1. monolayer phosphorene on VSe2: ML-r2SCAN+rVV10 with HSE06 band edges (remark: this method failed a lab check) n-type Schottky barrier 1.17 eV
2. purple plague (111)/1L platinum disulfide junction: ML-r2SCAN+rVV10 with HSE06 band edges (remark: this method failed a lab check) n-type Schottky barrier 1.02 eV
3. thallium(0001)/1L platinum diselenide junction: ML-r2SCAN+rVV10 with HSE06 band edges (remark: this method failed a lab check) n-type Schottky barrier 0.59 eV
4. monolayer α-In2Se3 (octahedral In down) on VN(100): ML-r2SCAN+rVV10 with HSE06 band edges (remark: this method failed a lab check) n-type Schottky barrier -0.50 eV
5. monolayer GeSe on Zn(0001): ML-r2SCAN+rVV10 with HSE06 band edges (remark: this method failed a lab check) n-type Schottky barrier 0.81 eV
6. rhenium(10-10)/1L gallium telluride junction: ML-r2SCAN+rVV10 with HSE06 band edges (remark: this method failed a lab check) n-type Schottky barrier 0.86 eV
7. aluminum(110)/1L bismuth oxychloride junction: ML-r2SCAN+rVV10 with HSE06 band edges (remark: this method failed a lab check) n-type Schottky barrier -0.41 eV
8. Cu$_3$Au(111)/1L indium monoselenide junction: ML-r2SCAN+rVV10 with HSE06 band edges (remark: this method failed a lab check) n-type Schottky barrier 0.28 eV